README: all listed values are machine-learned estimates of what the stated method would give and should not be cited as calculations or measurements. Some random noise has been added.

With ML-estimated r2SCAN, the relaxed work of adhesion for the Bi(0001)-on-rock salt-type VC(001) interface carrying 7.8e14 atoms/cm² of Cl (remark: not checked against measurements) is 0.2 J/m².
In this work, the defect-defect binding energy for Ge containing one Ni atom in place of a host Ge atom and one Bi atom in place of a host Ge atom as nearest neighbours (remark: all defects neutral) at the ML-estimated HSE06 level is 1.3 eV.
In the ML-estimated r2SCAN description of a film of Au(111) on VC(001) (rock salt structure) with 10.5 N atoms per square nanometre at the interface (remark: not checked against measurements), the work of adhesion (energy per area to part the interface into relaxed surfaces, leaving the impurity where the energy is lower) is about 0.5 J/m².
Checked the ML-estimated r2SCAN interfacial segregation energy for a single Zr interstitial at the interface of Cr on Si(001) (remark: an idealized interface) and got about -3.4 eV.
For the Rh(111)-on-ZrO2(-111) (baddeleyite structure) interface carrying S at an areal density of 9.0 nm^-2 (remark: not checked against measurements), the work of separation after relaxation at the ML-estimated r2SCAN level of theory is 0.1 J/m².
